Crystal; Space group; Method; Surface energy [J/m2]
MgBi2Nb2O9(1-10); P-1; ML-r2SCAN+rVV10; 1.05